Tb0.9Al0.1O1.5/WSe2 monolayer insulator-semiconductor interface | ML-r2SCAN with hybrid band edges (remark: a learned potential made the glass; this method failed a lab check; 4f levels left out) | electron barrier: 2.6 eV